amorphous C89B8N3 at 2.846 g/cm³ was studied in ML-r2SCAN+rVV10 (remark: a learned potential made the glass), where its ΔE_form equals 0.56 eV atom⁻¹.
amorphous Al56Zn17In14Sn13 oxide was studied in ML-r2SCAN+rVV10 (remark: a learned potential made the glass), where its ΔE_form equals -2.54 eV atom⁻¹.
non-crystalline SiO2–WO3–SnO2 (75 mol% SiO2, 15 mol% WO3, 10 mol% SnO2) was studied in ML-r2SCAN+rVV10 (remark: a learned potential made the glass), where its ΔE_form equals -2.68 eV atom⁻¹.
Within ML-DFT (r2SCAN), a-Fe68Al23W9 (at.%) (remark: a learned potential made the glass) is found to have a ΔE_form of 0.07 eV atom⁻¹.
Within ML-r2SCAN+rVV10, amorphous Ge14In18Te64Se4 (remark: a learned potential made the glass) is found to have a ΔE_form of -0.11 eV atom⁻¹.
Within ML-r2SCAN+rVV10, non-crystalline HfO2–CaO (56 mol% HfO2, 44 mol% CaO) (remark: a learned potential made the glass) is found to have a ΔE_form of -3.57 eV atom⁻¹.
amorphous Fe71Co12B17 was studied in ML-DFT (r2SCAN) (remark: a learned potential made the glass), where its ΔE_form equals 0.04 eV atom⁻¹.
Within ML-r2SCAN+rVV10, non-crystalline In52Te10Se38 (at.%) (remark: a learned potential made the glass) is found to have a ΔE_form of -0.43 eV atom⁻¹.